Approximate values from a learned model for materials that may not exist:

ML-DFT-r2SCAN predicts that CNi6W6 in Fd-3m, #227 has a reflectance (650 nm) of 63.0 %.
ML-DFT-r2SCAN gives La2FeIrB2N2 in P-4m2 a reflectance (650 nm) of 43.1 %.
ML-DFT-r2SCAN predicts that AuCo3Cu23In in P4/n, #85 has a reflectance (650 nm) of 70.5 %.
ML-DFT-r2SCAN predicts that Pd15Sb3Tc2V3Zn3 in C2/m, #12 has a reflectance (650 nm) of 62.5 %.
ML-DFT-r2SCAN gives AsBN2V4 in Pmc2_1, #26 a reflectance (650 nm) of 58.5 %.
ML-DFT-r2SCAN predicts that Al3Ba2MgNiPt2 in Amm2, #38 has a reflectance (650 nm) of 55.2 %.
ML-DFT-r2SCAN predicts that Au4Sn in C2/m, #12 has a reflectance (650 nm) of 74.7 %.
ML-DFT-r2SCAN gives Ni2Pd3Sc2 in C2/m, #12 a reflectance (650 nm) of 54.7 %.
ML-DFT-r2SCAN predicts that Al8Au3Cu2 in Cmmm, #65 has a reflectance (650 nm) of 47.4 %.
ML-DFT-r2SCAN predicts that Ce2FeIr3 in I4_1md, #109 has a reflectance (650 nm) of 59.9 %.
ML-DFT-r2SCAN gives La5Mg2In2Ag9Pt2 in Pmm2 a reflectance (650 nm) of 60.5 %.
ML-DFT-r2SCAN predicts that Fe4W5 in C2/m, #12 has a reflectance (650 nm) of 58.8 %.
ML-DFT-r2SCAN predicts that AsSe2SiY4 in P2/m, #10 has a reflectance (650 nm) of 32.7 %.
ML-DFT-r2SCAN predicts that Sr3Ir3Au8 in C2/m has a reflectance (650 nm) of 55.8 %.
ML-DFT-r2SCAN gives Al3Co3Cu3IrNiZr3 in R3m, #160 a reflectance (650 nm) of 49.2 %.
ML-DFT-r2SCAN predicts that Bi2InZn in P4/mmm, #123 has a reflectance (650 nm) of 74.3 %.
ML-DFT-r2SCAN predicts that Pt2TeS6 in P-31m has a reflectance (650 nm) of 41.5 %.
ML-DFT-r2SCAN gives Cu21In8Ni2Sc20 in P4_2/mnm, #136 a reflectance (650 nm) of 54.3 %.
ML-DFT-r2SCAN predicts that BiCa3Zn3 in Cmc2_1, #36 has a reflectance (650 nm) of 54.7 %.
ML-DFT-r2SCAN predicts that AlInRh4Sc2 in P4/mmm, #123 has a reflectance (650 nm) of 56.1 %.
ML-r²SCAN+rVV10 predicts that Ce5S6 in C2/m, #12 has a reflectance (650 nm) of 28.4 %.
ML-DFT-r2SCAN predicts that BFe2Nd3V9 in C2/m, #12 has a reflectance (650 nm) of 58.3 %.
ML-r²SCAN+rVV10 predicts that As2BaSn2 in R-3m, #166 has a reflectance (650 nm) of 46.3 %.
ML-r²SCAN+rVV10 gives GaSb3SnZn in I4mm, #107 a reflectance (650 nm) of 44.9 %.
ML-r²SCAN+rVV10 predicts that Nb2NTeTa in P3m1 has a reflectance (650 nm) of 55.3 %.
ML-DFT-r2SCAN predicts that Ge3Ir2PdTa3 in P-62m, #189 has a reflectance (650 nm) of 50.6 %.
ML-DFT-r2SCAN predicts that Y2V3Si in P63/mmc has a reflectance (650 nm) of 53.6 %.
ML-DFT-r2SCAN gives AsNiSc2 in Pmmn, #59 a reflectance (650 nm) of 45.6 %.
ML-DFT-r2SCAN gives V4GaGeN2 in P-6m2 a reflectance (650 nm) of 53.8 %.
ML-DFT-r2SCAN predicts that B4Ru2Sc3 in C2/m, #12 has a reflectance (650 nm) of 49.6 %.
ML-DFT-r2SCAN predicts that La6Mg5Al2SnB5 in Cmmm has a reflectance (650 nm) of 56.2 %.
ML-DFT-r2SCAN gives Ag3AuLa in I4mm, #107 a reflectance (650 nm) of 65.1 %.